According to ML-DFT (r2SCAN), KTlZrF6 (P-31c) has a valence-band hole effective mass of 1.84 m_0. According to ML-DFT (r2SCAN), Po4Bi8Te3SeO16 (P1) has a valence-band hole effective mass of 1.75 m_0. At the ML-r2SCAN+U+rVV10 level, Ti2Rb3Br9 (No. 36) shows a valence-band hole effective mass of 8.7 m_0. According to ML-r2SCAN+rVV10, CdCeBa2S5 (No. 36) has a valence-band hole effective mass of 1.79 m_0. According to ML-DFT (r2SCAN), GaPbClO6 (No. 149) has a valence-band hole effective mass of 0.77 m_0. According to ML-r2SCAN+rVV10, RbCsNa2Br4 (No. 3) has a valence-band hole effective mass of 3.4 m_0. At the ML-r2SCAN+U level, NaNiScF6 (P-31c) shows a valence-band hole effective mass of 34 m_0. According to ML-r2SCAN+U, Ti3La2Rb2O10 (No. 139) has a valence-band hole effective mass of 3.9 m_0. At the ML-DFT (r2SCAN) level, K3Y2BiO6 (P2/c) shows a valence-band hole effective mass of 2.10 m_0. At the ML-DFT (r2SCAN) level, K2Se4O9 (No. 14) shows a valence-band hole effective mass of 8.7 m_0. At the ML-r2SCAN+rVV10 level, CaTl2I8 (No. 12) shows a valence-band hole effective mass of 1.42 m_0. According to ML-r2SCAN+U, C24H28Nd2O26 (No. 2) has a valence-band hole effective mass of 10.3 m_0. According to ML-DFT (r2SCAN), Mg3UN4 (P2/c) has a valence-band hole effective mass of 1.84 m_0. At the ML-DFT (r2SCAN) level, PtPdZr2Ge2 (No. 6) shows a valence-band hole effective mass of 0.83 m_0. According to ML-r2SCAN+rVV10, NSe2AsF6 (No. 12) has a valence-band hole effective mass of 2.83 m_0. According to ML-DFT (r2SCAN), BiSbTeS2 (Pnma) has a valence-band hole effective mass of 0.89 m_0. According to ML-r2SCAN+U, MnCuCaO4 (No. 26) has a valence-band hole effective mass of 2.80 m_0. At the ML-r2SCAN+rVV10 level, Nb3SICl6 (P3m1) shows a valence-band hole effective mass of 8.2 m_0. At the ML-DFT (r2SCAN) level, B13O20 (No. 197) shows a valence-band hole effective mass of 16.4 m_0. According to ML-r2SCAN+rVV10, TaPoTeH (R3m) has a valence-band hole effective mass of 0.63 m_0. According to ML-DFT (r2SCAN), Cd2CuBS4 (No. 82) has a valence-band hole effective mass of 1.42 m_0. According to ML-DFT (r2SCAN), ZrF4 (P42/m) has a valence-band hole effective mass of 5.4 m_0. According to ML-r2SCAN+rVV10, ReCuCl4 (No. 186) has a valence-band hole effective mass of 5.7 m_0. At the ML-r2SCAN+rVV10 level, Tl3P2F9 (Cm) shows a valence-band hole effective mass of 1.81 m_0.